ML estimates for real and hypothetical materials.

Calculations on monoclinic BaCa9Nb16Mo2O38 [Cm] with ML-r2SCAN meta-GGA yield a m_e* of 7.0 m_0. With ML-r2SCAN meta-GGA, we obtain for LiP5 [Pna21] a m_e* of 0.69 m_0. Calculations on cubic Sn2MgPuO6 [Fm-3m] with ML-r2SCAN meta-GGA yield a m_e* of 9.5 m_0. Calculations on monoclinic C3HBr2NS [P2_1/c] with ML-r2SCAN+rVV10 yield a m_e* of 3.8 m_0. With ML-r2SCAN+U+rVV10, we obtain for orthorhombic RbMnCl3 [Pnma] a m_e* of 4.1 m_0. Calculations on PuZn2PdRuO8 [P1] with ML-r2SCAN meta-GGA yield a m_e* of 3.1 m_0. With ML-r2SCAN+rVV10, we obtain for orthorhombic Rb2LaSbTe4 [P2_12_12] a m_e* of 0.41 m_0. Calculations on cubic Sc2Si2O7 [Fd-3m] with ML-r2SCAN+rVV10 yield a m_e* of 3.5 m_0.